These calculated values have been blurred a little, so none is exact.

What does approximate r2SCAN+rVV10 with HSE06 band edges give for the φBp of Pm-3m LaZn(110) on R3c BaB2O4(11-20) (remark: this method failed a lab check: a barrier's change between two metals on one substrate)? about 5.39 eV.
Within the approximate r2SCAN (Ansatz, on VASP's structure, spin orbit: False) approximation, the ΔE_seg (bulk reference) for P for Si in plane 2 (site 4, with 4 Si as neighbours) at a contact of amorphous Pt0.50Si0.50 on Si, sample 2 takes the value about -1.2 eV.
Modelling a Σ11(113) grain boundary in Rh with B for its tight atom with approximate r2SCAN (Ansatz, on a learned potential's structure, grain ang: 16, mesh ang: 48, relaxed ang: 11), one finds that the segregation energy normalized by the number of defects is -0.52 eV.
The short answer is that the approximate r2SCAN change in the band-edge discontinuities (Ge side minus Si side) for O as an interstitial at the interface of Ge on Si(111) (1.95×10¹⁴ per cm²) is about 0.0 eV.
Checked the approximate r2SCAN (VASP, relaxed) ΔΦBn for C_Si on the film side of the a-Ti₀.₅₀(Si,Ge)0.50/Si₀.₅Ge₀.₅ contact (wide sample 3, site 7, neighbors: 7 Ti + 2 Ge + 1 Si) and got about -0.06 eV.
Method: approximate HSE06; property: [0 1 0] migration barrier; structure: C diffusing interstitially in orthorhombic yttrium(III) fluoride (#62, +4 charge state); value: about 2.27 eV.
For the Ti-N pair (Ti_Hf–N_O) in hafnium zirconate (HfZrO₄) (#7, alloy with ordered site occupancy), the metastable (3+/2+) defect level above the top of the valence band at the approximate HSE06 level of theory is 2.88 eV.
The table lists the approximate HSE06 CBO (In₀.₅Al₀.₅P − In₀.₅Ga₀.₅P) for the junction between the In₀.₅Al₀.₅P layer and the underlying (001)-oriented In₀.₅Ga₀.₅P as 0.2 eV.
For reference, the approximate r2SCAN segregation energy from bulk Ge for Se substituting for Ge or Si at the interface between Si₀.₅Ge₀.₅ and the Ge(001) substrate (0.78·10¹⁴ at./cm²) (remark: the alloy is an ordered stand-in) is -0.1 eV.
The migration barrier in the (0 0 1) plane for Ar diffusing interstitially in hexagonal lanthanum sesquioxide (#164, neutral), according to approximate r2SCAN, is about 1.0 eV.
System: the Mg-La pair (Mg_Al–La_Al) in α-aluminum(III) oxide (#167); functional: approximate HSE06; pairing energy (positive = bound) for neutral defects: 0.94 eV.
With exchange and correlation described by approximate PBE0, the (0/1−) defect level above the top of the valence band for substitutional Al on the Sc site (Al_Sc) in cubic scandium sesquioxide is about 6.31 eV.
Based on approximate r2SCAN, the segregation energy from bulk Si for Cu as an interstitial at the interface of Si0.75Ge0.25 on Si(001) (0.84×10¹⁴ per cm²) (remark: the alloy is an ordered stand-in) is estimated at about -0.03 eV.
Going by approximate HSE06, the pairing energy (positive = bound) for neutral defects for Al on Ti's site next to a vacancy of O in tetragonal SrTiO3 (I4/mcm) (remark: sensitive to the host's soft mode; the perfect host can distort, which the reference lacks) should be about 2.86 eV.
Result for Hg0.1875Cd0.8125S0.875Se0.125/Hg0.6875Zn0.3125S0.4375Se0.5625 on InP(001), approximate HSE06 with spin–orbit coupling level, CBO (Hg₀.₆₈₇₅Zn₀.₃₁₂₅S₀.₄₃₇₅Se₀.₅₆₂₅ − Hg₀.₁₈₇₅Cd₀.₈₁₂₅S₀.₈₇₅Se₀.₁₂₅): -0.24 eV.
As for Hf diffusing interstitially in rutile titanium(IV) oxide (#136, +4 charge state) (remark: In r2SCAN a form with the displaced host atom further from the guest, or the host further rearranged, lies up to 0.6 eV below the lowest compact form), the [0 0 1] migration barrier with approximate r2SCAN comes out at 1.40 eV.
Here the minimum segregation energy for nickel in titanium at 550 K is given by approximate r2SCAN as about -0.72 eV.
For the pairing energy (positive = bound) for neutral defects for C on Si's site next to In on Si's site in diamond cubic Si (Fd-3m), the approximate HSE06 value is 0.56 eV.
